Read every value below as a machine-learned estimate of what the stated method would give, not as a calculation or measurement. Some random noise has been added.

In the case of interstitial Co in the interfacial region of amorphous Sc0.9Al0.1O1.5/Si(001) (remark: an idealized interface; a learned potential made the glass), the segregation energy (negative when the best interface site is more stable than a site inside the semiconductor) from surrogate r2SCAN is about 0.2 eV.
Property: impurity-modified work of separation; system: Mo(110) on Mo-ended SrMoO3(001) (cubic perovskite structure) with F at 6.4 atoms per nm² trapped beneath the film (remark: not checked against measurements); surrogate r2SCAN value: about 1.0 J/m².
The predicted segregation energy per atom (most stable interface position minus a position inside the semiconductor) for C on a host lattice site at the interface of RhSi on SiGe(110) (remark: an idealized interface), using surrogate r2SCAN, is -1.0 eV.
For an interface between NbCo2Ga and Si(001) containing substitutional P (remark: an idealized interface), the best-site segregation energy expected from surrogate r2SCAN is about -0.9 eV.
[surrogate HSE06] The neutral-pair binding energy (positive when the pair is more stable than its separate neutral parts) for the Sc interstitial as a nearest neighbour of substitutional Bi on the Ge site in SiGe, ordered as zinc blende (the real alloy is random) is 0.2 eV.
For the interfacial dopant segregation energy for the O interstitial at the interface of Ge(111) with an overlayer of Mo3Ge (remark: an idealized interface), the surrogate r2SCAN value is -0.70 eV.
Q: What is the surrogate HSE06 cluster binding energy (isolated neutral vacancy and dopants minus the neutral cluster) for a vacant site bordered by three Te and one Al in substitutional positions in Ge? A: 6.8 eV.
Applied to S substituting for Si at an interface site in the WB/Si(110) stack (remark: an idealized interface), surrogate r2SCAN gives the segregation energy (energy change on moving the dopant from inside the semiconductor to its most stable interface site) as -2.5 eV.
System: substitutional Ta on the Ti site and a single Ti vacancy side by side in SrTiO3 (I4/mcm); functional: surrogate HSE06; pair stabilization energy (energy saved by combining two neutral defects into a neutral complex): 3.2 eV.
If surrogate HSE06 is used for an extra Au atom between lattice sites next to a substitutional C atom in silicon (remark: all defects neutral), the resulting pair binding energy is 0.10 eV.
The surrogate HSE06 result for the binding energy (drop in energy from two distant neutral defects to one neutral pair) of the N-on-Se substitution next to P on the Mo sublattice in monolayer MoSe2 is 1.2 eV.
Using surrogate HSE06, we find that the pair dissociation energy (energy needed to split the neutral pair into isolated neutral defects) for the Mo interstitial directly beside S at an interstitial site in BN (F-43m) is about 4.7 eV.
The value we adopt for the surrogate r2SCAN bulk-to-interface segregation energy of the Ag_i defect located at the Ge(110)/Sb boundary (remark: an idealized interface) is about -2.2 eV.
What does surrogate HSE06 give for the pair binding strength (energy by which the neutral pair lies below its separate neutral constituents) of one Nb atom in place of a host Al atom adjacent to the Pd_i defect in α-Al2O3? about 1.9 eV.
At the surrogate HSE06 level, the defect-defect binding energy for one C atom in place of a host Cu atom paired with Re at a site normally held by Cu at nearest-neighbour distance in cuprite Cu2O (remark: all defects neutral) is 1.9 eV.
